Surrogate-model predictions

Compound  Symmetry  System  Theory  Remark  Result
monoclinic HfO2  P21/c  Y_Hf substitutional defect as a nearest neighbour of an extra Cr atom between lattice sites  ML-estimated HSE06  -  binding energy, neutral complex from neutral partners 3.76 eV
MgO  Fm-3m  C on the Mg site next to a vacant O site  ML-HSE06  -  neutral binding energy 1.33 eV
HfZrO4  Pc  Be on Hf's site next to Sb on Hf's site, an ordered alloy  estimated HSE06  shallow levels aren't counted  transition level below conduction band (+1/-1) 4.4 eV
diamond-cubic Ge  -  1NN complex of Sn on the Ge sublattice with Te occupying one Ge site  surrogate HSE06  -  defect-pair binding energy for Sn_Ge(0) + Te_Ge(+2) → Sn_Ge–Te_Ge(+2) 0.06 eV
diamond cubic Si  Fd-3m  complex of interstitial manganese and interstitial manganese  ML-estimated HSE06  -  complex binding energy for total charge +2 0.77 eV
zinc-blende ZnTe  -  H atom at an interstitial site, q = +1  surrogate HSE06  -  long-range migration barrier 0.49 eV
α-quartz SiO2  P3221  single Li interstitial immediately neighbouring C occupying one Si site  surrogate HSE06  -  binding energy in the neutral charge state 1.89 eV
2H-WS2  -  Cu_i interstitial beside a Na_W substitution  surrogate HSE06  -  binding energy of the 0 complex 1.13 eV
monoclinic ZrO2  P21/c  In on Zr's site next to interstitial vanadium (V, which isn't a vacancy)  ML-HSE06 hybrid DFT  -  binding energy (positive if they attract) (In_Zr(-1) + vanadium_i(0) → In_Zr–vanadium_i(-1)) 0.27 eV
cubic BN  -  Ge_B-V_N pair  ML-estimated HSE06  shallow levels aren't counted  ε(0/-1) above the valence band maximum 4.57 eV
anatase TiO2  -  one Sn atom in place of a host Ti atom next to substitutional C on the Ti site  ML-estimated HSE06  -  binding energy for all-neutral constituents 0.21 eV
wurtzite GaN  -  Hf at a site normally held by Ga in the first coordination shell of one In atom in place of a host Ga atom  estimated HSE06  -  binding energy of the pair in charge state +1 0.02 eV
CuAu-I ordered InGaAs2  -  F on As's site next to Si on In's site, an ordered alloy  ML-predicted HSE06  shallow levels aren't counted  +3/+1 level below the conduction band minimum 0.48 eV
β-Ga2O3  -  first-neighbour pair formed by Mo on the Ga sublattice and Hf substituting for Ga  estimated HSE06  -  binding energy in the neutral charge state 0.07 eV
4H-SiC  P63mc  Ti_Si-Fe_i pair  surrogate HSE06  -  binding energy of the 0 complex 0.69 eV
hexagonal La2O3  -  1NN complex of Nb occupying one La site with interstitial H  ML-estimated HSE06  shallow levels aren't counted  position of the -1/-2 level above the VBM 5.01 eV